These notes report only estimates from a machine-learned model of what the named methods would give, not calculations or measurements. Some random noise has been added.

Surrogate hybrid DFT (HSE06) | a complex of the B adatom and a single Zr atom replacing Te at nearest-neighbour separation in ML MoTe2 | pairing energy (isolated neutral defects minus neutral pair, positive if bound) | 1.9 eV
When Nb substituting for Ge adjacent to Hf substituting for Si (Nb_Ge–Hf_Si) in zincblende SiGe (long-range-ordered alloy) is treated with surrogate hybrid DFT (HSE06), the binding energy for neutral pair from neutral constituents (positive = bound) is 1.8 eV.
For a vacancy decorated with two Bi on adjacent substitutional sites in diamond cubic silicon (Fd-3m) after capturing the Cl_i defect (remark: all defects neutral), the surrogate hybrid DFT (HSE06) incremental interstitial binding energy is about 3.22 eV.
Note on the NiAl (110)/α-MoB-structured WB (112) stack with 5.2e14 S atoms per square centimetre between the layers (remark: this method has passed no lab check, and failed one on pairs that react): separation energy per unit area (after relaxation, impurity kept on the side that minimizes the energy) with surrogate r2SCAN+rVV10 is about 1.2 J/m2.
Surrogate DFT (r2SCAN) puts the minimum segregation energy (interface minus semiconductor interior, at the most favourable site) for one B atom in place of a host Si atom at the Pd/Si (110) interface (remark: an idealized interface) at -1.18 eV.
Estimated pair binding energy (> 0 is attractive) for neutral pair from neutral constituents for a Fᵢ-O_Si pair in zinc blende SiGe (an ordered alloy) (surrogate hybrid DFT (HSE06)): about 1.9 eV.
The surrogate hybrid DFT (HSE06) data give the pair binding energy (neutral defects, positive means attraction) for the tellurium-niobium pair (Te(O)–Nb(i)) in θ-aluminium oxide (C2/m, monoclinic) as 0.5 eV.
According to surrogate r2SCAN+rVV10, the relaxed separation energy per unit area for Ag (111) deposited over S at 0.92 monolayer coverage on Mo-terminated CuAl2-structured Mo2B (001) (remark: this method has passed no lab check, and failed one on pairs that react) equals 1.0 J/m2.
The entry for the Zn interstitial at the interface of Co (hcp) on SiGe (110) (remark: an idealized interface) records the surrogate DFT (r2SCAN) segregation energy as -2.6 eV.
At the surrogate hybrid DFT (HSE06) level, the binding energy (positive if they attract) (between neutral defects) for a Zr(Al)-Sb(Al) pair in θ-Al2O3 (C2/m, #12) is 1.0 eV.
Result for a single Cr interstitial at the interface of Si (001) with an overlayer of NbPtSi (remark: an idealized interface), surrogate DFT (r2SCAN) level, dopant segregation energy (positive if the dopant prefers the semiconductor interior to every interface site): -1.8 eV.
We consider the Na interstitial at the interface between GdSi2 and Ge (001) (remark: an idealized interface), for which the surrogate DFT (r2SCAN) dopant segregation energy (best interface site relative to the semiconductor interior, negative if the interface is preferred) is -1.1 eV.
Here the binding energy Eb (neutral pair from neutral constituents, positive = bound) for interstitial Co next to interstitial S in CaF2 (Fm-3m) is given by surrogate hybrid DFT (HSE06) as about 5.8 eV.
For the Nb-Ru pair (Nb_Si–Ru_i) in zinc blende SiGe (F-43m, no. 216, ordered alloy phase), the binding energy (positive if they attract) (between neutral defects) at the surrogate hybrid DFT (HSE06) level of theory is 1.7 eV.
The surrogate r2SCAN+rVV10 prediction for the relaxed film-substrate work of separation of Ru (0001) in contact with rutile-structured RuO2 (101) across an interface containing Cr at 8.2 atoms per nm² (remark: this method has passed no lab check, and failed one on pairs that react) is 3.4 J/m2.
Within the surrogate hybrid DFT (HSE06) approximation, the binding energy (positive if they attract) (between neutral defects) for a defect pair of a substitutional F impurity and a substitutional Ti impurity in diamond (C) takes the value 4.9 eV.
If you need the binding energy E_b (neutral defects, energy released on pairing) for interstitial Sc next to interstitial Zr in diamond cubic Si (Fd-3m), surrogate hybrid DFT (HSE06) gives 1.6 eV.
For reference, the surrogate hybrid DFT (HSE06) binding energy (positive if they attract) (between neutral defects) for a vacancy of O next to Ag on Si's site in HfSiO4 (I41/amd) is 6.5 eV.
